Surrogate-model predictions

ML-HSE06 predicts that the C_i defect paired with one Na atom in an interstitial position at nearest-neighbour distance in baddeleyite-type HfO2 has a binding energy when E_F lies at the conduction band's bottom of 1.16 eV.